Surrogate-model predictions (not calculations).

NO2 (C2/m, no. 12), V(O)[0], O-rich chemical potentials; ML-r²SCAN+U; E_f 0.73 eV